# Neural-network predictions for materials that may not exist (not calculations)

Q: What does ML-r2SCAN meta-GGA give for phosphorus (P) (space group R3̄m, No. 166)?
A: The resistivity at 300 K is 35.4 μΩ cm.

Q: What does ML-PBEsol + spin-orbit coupling give for Rh₅Si₅Sn (space group P6̄m2, No. 187)?
A: The resistivity at 300 K is 21.3 μΩ cm.

Task: estimate the ML-r2SCAN meta-GGA result for ZrTaGa4 (space group Pmma).
Answer: resistivity at 300 K 32.6 μΩ cm

Task: estimate the ML-GGA-PBEsol result for YMn₂Si₂ (space group I4/mmm, No. 139).
Answer: resistivity at 300 K 47 μΩ cm

Task: estimate the ML-r2SCAN meta-GGA result for ScB3 (space group C2/m).
Answer: resistivity at 300 K 31.2 μΩ cm

Task: estimate the ML-r2SCAN meta-GGA result for NdVSi₂ (space group P2₁/m, No. 11).
Answer: resistivity at 300 K 59 μΩ cm

Task: estimate the ML-GGA-PBEsol result for NiIr₃ (space group Cmmm, No. 65).
Answer: resistivity at 300 K 8.7 μΩ cm

Q: What does ML-r2SCAN meta-GGA give for Zr₅C₃N₂ (space group R3̄m, No. 166)?
A: The resistivity at 300 K is 14.5 μΩ cm.

Q: What does ML-r2SCAN meta-GGA give for ThRu₃N (space group Pm3̄m, No. 221)?
A: The resistivity at 300 K is 11.6 μΩ cm.

Task: estimate the ML-r2SCAN meta-GGA result for VFe₄ (space group I4/m, No. 87).
Answer: resistivity at 300 K 14.5 μΩ cm

Task: estimate the ML-r2SCAN meta-GGA result for Y5Se7 (space group C2/m).
Answer: resistivity at 300 K 91 μΩ cm

Task: estimate the ML-r2SCAN meta-GGA result for W₂FePd (space group P4/mcc, No. 124).
Answer: resistivity at 300 K 22.5 μΩ cm